Estimated by a model fitted to DFT

ML-estimated r2SCAN gives mobile interstitial Pd in charge state +1 in InP (F-43m) (zinc-blende) a long-range migration barrier of 0.46 eV.